Approximate values: calculated results with some random noise added.

For reference, the approximate HSE06 migration barrier (in all three dimensions) for interstitial Sn (Sn_i) diffusion in rock-salt MgO (Fm-3m, cubic, charge state +2) is 2.5 eV.
Checked the approximate r2SCAN free energy of segregation to grain boundaries for the Zr impurity in Al at T = 450 K and got about -0.44 eV.
For O-vacancy-assisted migration of O-site N in bixbyite Sc2O3 (Ia-3, cubic, charge state -1), approximate r2SCAN gives the migration barrier (in all three dimensions) as about 2.53 eV.
According to approximate r2SCAN, the conduction band offset (Al0.25Ga0.75N less GaN) for the interface of Al0.25Ga0.75N grown on (0001) GaN equals about 0.29 eV.
The approximate HSE06 number for the transition level below conduction band (0/-1) of Al substituting for Si (AlSi) in β-Si3N4 is about 4.94 eV.
This section concerns the Sb_Ge defect with 7 Ti, 1 Ge and 1 Si neighbours in amorphous Ti0.50(Si,Ge)0.50 at its contact with the Si0.5Ge0.5 substrate (site 20, wide sample 6), whose shift of the electron barrier in approximate r2SCAN (VASP, relaxed, force limit: 0.01, spin orbit: False) is 0.0 eV.
Turning to the Ni impurity in Cu at T = 400 K, the approximate r2SCAN segregation energy at the deepest site amounts to about 0.16 eV.
What does approximate r2SCAN give for the energy relative to the main interface site (in place of In, in the second atomic layer of In0.25Ga0.75As) of Sc substituting for Ga or In at the In0.25Ga0.75As/GaAs(001) interface (1.56×10¹⁴ per cm²)? about 0.28 eV.
If approximate HSE06 is used for a complex of Li substituting for Ga and Hf substituting for Ga (LiGa–HfGa) in beta-Ga2O3 (C2/m, monoclinic), the resulting binding energy (positive if they attract) (Hf_Ga(+1) + Li_Ga(0) → Hf_Ga–Li_Ga(+1)) is 0.18 eV.
In the case of In0.625Al0.375As/In0.875Ga0.125P on InP(001), the electron barrier from the first layer into the second from approximate HSE06 with spin–orbit coupling is -0.4 eV.
System: C in place of Ge or Si at the interface of Ge on Si(001) (0.84×10¹⁴ per cm²); functional: approximate r2SCAN; shift of the band offsets (Ge less Si): about -0.01 eV.
Entry for substitutional C on the As site at the Al0.5Ga0.5As/GaAs(001) interface (1.56×10¹⁴ per cm²): approximate r2SCAN segregation energy (from the interior of Al0.5Ga0.5As) = about -0.10 eV.
Property: segregation energy (from the interior of Si0.5Ge0.5); system: substitutional Ga on Ge or Si sites at the Si0.5Ge0.5/Si(111) interface (1.95×10¹⁴ per cm²) (remark: the alloy is an ordered stand-in); approximate HSE06 value: 0.04 eV.
Approximate r2SCAN+rVV10 with HSE06 band edges hole barrier for monolayer TiS3 on Os(0001) (remark: the sheet didn't stay whole; this method failed a lab check: a barrier's change between two contacts, against spectra): about 0.93 eV.
Entry for Mg substituting for Ga or In at the In0.5Ga0.5As/InP(001) interface (1.43×10¹⁴ per cm²): approximate r2SCAN energy relative to the main interface site (in place of In, in the seventh atomic layer of InP) = 0.1 eV.
Estimated binding energy (positive if they attract) (between neutral defects) for a complex of P substituting for Si and B substituting for Si (PSi–BSi) in β-SiC (approximate HSE06): about 2.6 eV.
At the approximate r2SCAN level, the activation energy of diffusion for Sn migration by the vacancy mechanism in Mo (Im-3m, bcc, on Mo's site, paired with a vacancy of Mo) is 3.77 eV.
